Estimated by a model fitted to DFT

With ML-r²SCAN+rVV10, we obtain for the Ni(001)/rock salt-structured NbC(110) interface (remark: this method has passed no lab check, and failed one on pairs that react) a work of separation W_sep of 4.5 J/m2.
Calculations on P21/c Pt5Se4(001) on Pm-3m CsPbF3(100) with ML-r²SCAN+rVV10 (remark: this method failed a lab check: work of separation) yield a work of separation W_sep of 0.4 J/m2.